Neural-network predictions:

We ran ML-r2SCAN meta-GGA on the HfSiO₄–PtSi₃ interface, interfacial oxygen 2 nm⁻² (remark: a learned potential made the glass) and found that its unrelaxed work of separation is 1.63 J/m2.